ML-DFT (r2SCAN) gives YAg on 3C-SiC(110) a specific interfacial energy of 1.48 J/m2. ML-DFT (r2SCAN) predicts that TaPt₃/4H-SiC (0001) has a specific interfacial energy of 1.35 J/m2. ML-DFT (r2SCAN) gives VPt₂/AlGaSb₂ (001) a specific interfacial energy of 0.10 J/m2. ML-DFT (r2SCAN) gives Hf on c-BN(001) a specific interfacial energy of 1.30 J/m2. ML-DFT (r2SCAN) gives La/GaAs (001) a specific interfacial energy of -3.93 J/m2. ML-DFT (r2SCAN) gives Au₃In/AlN (0001̄) a specific interfacial energy of 1.50 J/m2. ML-DFT (r2SCAN) gives YZn₁₂/AlGaSb₂ (001) a specific interfacial energy of 0.64 J/m2. ML-DFT (r2SCAN) predicts that NiSb/InAs (001) has a specific interfacial energy of 0.83 J/m2. ML-DFT (r2SCAN) gives PdSb/GaN (101̄0) a specific interfacial energy of 1.62 J/m2. ML-DFT (r2SCAN) predicts that TiPt₈/InP (001) has a specific interfacial energy of -0.01 J/m2. ML-DFT (r2SCAN) gives ScPd3 on CdTe(001) a specific interfacial energy of 0.45 J/m2. ML-DFT (r2SCAN) predicts that PdSn3 on H-terminated diamond(001) has a specific interfacial energy of 0.70 J/m2. ML-DFT (r2SCAN) predicts that CuAl₂/α-Ga₂O₃ (0001) has a specific interfacial energy of -3.75 J/m2. ML-DFT (r2SCAN) predicts that YIr/ZnTe (110) has a specific interfacial energy of -0.29 J/m2. ML-DFT (r2SCAN) gives YIr₂/InAlAs₂ (110) a specific interfacial energy of 0.48 J/m2. ML-DFT (r2SCAN) predicts that V₃Ir/Ga₂AsP (001) has a specific interfacial energy of 1.10 J/m2. ML-DFT (r2SCAN) gives Gd₃Si₅/Ga₂AsP (110) a specific interfacial energy of -0.12 J/m2. ML-DFT (r2SCAN) gives NiSi₂/AlSb (001) a specific interfacial energy of 0.82 J/m2. ML-DFT (r2SCAN) predicts that Co/CdS (0001) has a specific interfacial energy of 1.61 J/m2. ML-DFT (r2SCAN) gives Sc₃In/Si (110) a specific interfacial energy of -0.71 J/m2. ML-DFT (r2SCAN) predicts that LaGe on 3C-SiC(110) has a specific interfacial energy of 1.86 J/m2. ML-DFT (r2SCAN) gives YPd₃/AlGaSb₂ (001) a specific interfacial energy of 0.08 J/m2. ML-DFT (r2SCAN) predicts that ScSe/c-BN (110) has a specific interfacial energy of 2.59 J/m2. ML-DFT (r2SCAN) gives Co₂B/3C-SiC (001) a specific interfacial energy of 2.11 J/m2. ML-DFT (r2SCAN) predicts that VPd₃/3C-SiC (110) has a specific interfacial energy of 1.47 J/m2. ML-DFT (r2SCAN) gives Mg₂Er/ZnO (101̄0) a specific interfacial energy of -6.58 J/m2. ML-DFT (r2SCAN) gives YSe/SiGe (001) a specific interfacial energy of 0.30 J/m2. ML-DFT (r2SCAN) predicts that YAg/CdS (101̄0) has a specific interfacial energy of -2.35 J/m2. ML-DFT (r2SCAN) predicts that PdBi₂/BeTe (110) has a specific interfacial energy of 0.62 J/m2. ML-DFT (r2SCAN) gives NiSi/AlGaAs₂ (110) a specific interfacial energy of 1.32 J/m2. ML-DFT (r2SCAN) predicts that Ta₂C/InP (001) has a specific interfacial energy of 0.78 J/m2. ML-DFT (r2SCAN) predicts that YH2 on CdTe(110) has a specific interfacial energy of -0.27 J/m2.